These calculated values have been blurred a little, so none is exact

[approximate HSE06] monoclinic HfO2, single Sc atom replacing Hf immediately neighbouring the W_Hf substitutional defect: charge-conserving binding energy for Sc_Hf(0) + W_Hf(+2) → Sc_Hf–W_Hf(+2) = 0.09 eV
[approximate HSE06] 4H-SiC (space group P63mc), substitutional S on the C site in the first coordination shell of the Ge_Si substitutional defect: complex binding energy with E_F at the valence band's top = 0.24 eV